Values estimated by a neural network for real and hypothetical materials (not calculations)

Compound & Method & Unrelaxed work of separation [J/m²] \\
\hline
PtTe/single-layer MoSSe (S side down) junction & ML-r²SCAN+rVV10 & 0.34 \\
Ti(0001)/single-layer PdSe$_{2}$ junction & ML-r²SCAN+rVV10 & 5.81 \\
TiN(100)/single-layer GaSe junction & ML-r²SCAN+rVV10 & 0.59 \\
NiSi$_{2}$(111)/single-layer SnSe junction & ML-r²SCAN+rVV10 & 0.98 \\